Surrogate-model predictions

## monoclinic HfO2 (space group P21/c), N substituting for O immediately neighbouring an interstitial N atom
surrogate HSE06 results
remark: shallow levels aren't counted
ε(+1/0) referenced to the valence band edge: 2.42 eV